Estimated by a model fitted to DFT

{"formula": "TaRuSb (110) on InTaO₄ (110)", "xc": "estimated r2SCAN+rVV10", "work of separation [J/m²]": 1.86}